| compound | space group | method | shear modulus [GPa] |
|---|---|---|---|
| CsNi2SrTi2Ta2O12 | P63/mmc | ML-r²SCAN | 65 |
| Ni6Zn2Sc2CaP7 | P-3m1, No. 164 | ML-r²SCAN | 65 |
| AlPd5Pt | P-3, No. 147 | ML-r²SCAN | 51 |
| Zn4Ca2AsP3 | C2/m, No. 12 | ML-r2SCAN+rVV10 | 41 |
| V8AlO9 | R-3m, No. 166 | ML-r²SCAN | 110 |
| CrInNa2Se4 | P2/m, No. 10 | ML-r²SCAN | 30 |
| PtSi15C16 | Cm, No. 8 | ML-r²SCAN | 170 |
| Mn2AlSb12Ir3Rh6 | Amm2, No. 38 | ML-r2SCAN+rVV10 | 60 |